Estimated by a model fitted to DFT

Compound, Functional, Remark, W_sep [J/m2]
tetragonal CdZnTe2 (100) [zincblende (110)] on orthorhombic Ag2GeS3 (110), ML-estimated r²SCAN+rVV10, -, 0.34
cubic MgAu (100) on hexagonal Pt2Si3 (0001), ML-estimated r²SCAN+rVV10, -, 2.51
monoclinic Cu6Sn5 (100) on face-centered cubic Ac (111), ML-estimated r²SCAN+rVV10, -, 2.06
tetragonal MgF2 (100) on cubic Si (110), ML-estimated r²SCAN+rVV10, -, 0.61
Cmcm MgTi2O5(001) on Pmn21 Cu2MgSiS4(010), ML-estimated r²SCAN+rVV10, -, 0.46
Pnma Co2Si(001) on P4/mmm MnPt(110), ML-estimated r²SCAN+rVV10, -, 3.7
Li2CO3 (001) with a TiN (001) overlayer, ML-estimated r²SCAN+rVV10, this method failed a lab check: a work of adhesion's change between two substrates, 0.54
cubic MgAu (100) on FeSi-type PdGa (110), ML-estimated r²SCAN+rVV10, -, 2.59